Learned estimates of DFT results for real and hypothetical materials

triclinic C$_{30}$H$_{24}$N$_{4}$ (P$\bar{1}$) / ML-r2SCAN+rVV10 / average electron effective mass: 5.2 m0
Sc3V3MoO11 (Pmmn) / ML-r2SCAN+U / average electron effective mass: 6.5 m0
orthorhombic Sr$_{3}$As$_{4}$S$_{9}$ (Pna2$_{1}$) / ML-r2SCAN meta-GGA / average electron effective mass: 1.16 m0
hexagonal LiCrS$_{2}$ (P6$_{3}$/mmc) / ML-r2SCAN meta-GGA / average electron effective mass: 1.20 m0
triclinic P$_{5}$H$_{11}$C$_{7}$S$_{7}$ (P$\bar{1}$) / ML-r2SCAN+rVV10 / average electron effective mass: 2.62 m0
C6H14ClNO5 (P21) / ML-r2SCAN+rVV10 / average electron effective mass: 5.9 m0
trigonal Hf$_{2}$H$_{11}$Br$_{2}$O$_{4}$P (P3m1) / ML-r2SCAN+rVV10 / average electron effective mass: 2.8 m0
triclinic Na$_{2}$HgSnF$_{8}$ (P1) / ML-r2SCAN meta-GGA / average electron effective mass: 0.69 m0